Values estimated by a neural network (not first-principles results).

Formula; Space group; Theory; Shear modulus of elasticity [GPa]
Ti6CN2S3; C2/m; ML-r²SCAN; 127